compound & space group & system & theory & median mean free path Λ of thermal energy carriers [nm] \\
\hline
ordered Mg$_{0.25}$Cd$_{0.25}$Hg$_{0.5}$Se & I$\bar{4}$2m & calculated at 300 K & ML-r2SCAN+rVV10 & 5 \\
Cu3AcS3 & R-3 & at 300 K & ML-r²SCAN & 19 \\
Gd$_7$BiO$_{12}$ & I2$_1$2$_1$2$_1$ & calculated at 300 K & ML-r²SCAN & 63 \\
Cd3Cu4As2O12 & P-1 & at 300 K & ML-r2SCAN+U & 15 \\
PdSeF$_6$ & P$\bar{3}$1c & calculated at 300 K & ML-r²SCAN & 10 \\
LaCu$_3$O$_6$ & C2 & calculated at 300 K & ML-r²SCAN & 47 \\
Ca3Cd3SeS6O & P21/m & at 300 K & ML-r2SCAN+rVV10 & 13 \\
KCuUS$_3$ & Cmcm & calculated at 300 K & ML-r²SCAN & 21 \\
BeZn$_2$Se$_3$ & Cc & calculated at 300 K & ML-r2SCAN+rVV10 & 173 \\
LiRaHf2F11 & Pmn21 & at 300 K & ML-r²SCAN & 9 \\
NaLi$_9$LuTe$_2$S$_6$ & P$\bar{1}$ & calculated at 300 K & ML-r²SCAN & 16 \\
Ga3InO6 & P-1 & at 300 K & ML-r²SCAN & 84 \\
Hg2As3Br & C2/c & at 300 K & ML-r²SCAN & 15 \\
YAlIrO$_6$ & P2$_1$ & calculated at 300 K & ML-r²SCAN & 52 \\
NaPrO$_2$ & P2$_1$/c & calculated at 300 K & ML-r²SCAN & 20 \\
ZnAuF$_5$ & P$\bar{1}$ & calculated at 300 K & ML-r²SCAN & 9 \\
AgYGeTe$_4$ & I$\bar{4}$ & calculated at 300 K & ML-r2SCAN+rVV10 & 23 \\
Rb2Li2GeS4 & Fddd & at 300 K & ML-r²SCAN & 8 \\
ScWN$_3$ & Cmcm & calculated at 300 K & ML-r²SCAN & 47 \\
PdHfF$_6$ & P$\bar{3}$1c & calculated at 300 K & ML-r²SCAN & 23 \\
HoFeTe2I2O6 & Pnma & at 300 K & ML-r²SCAN & 21 \\
BaPtF$_6$ (barium hexafluoridoplatinate(IV)) & R$\bar{3}$ & calculated at 300 K & ML-r²SCAN & 11 \\
AgIr(PO$_4$)$_2$ & C2/m & calculated at 300 K & ML-r²SCAN & 8 \\
BaAl$_2$(P$_2$O$_7$)$_2$ & P$\bar{1}$ & calculated at 300 K & ML-r²SCAN & 12 \\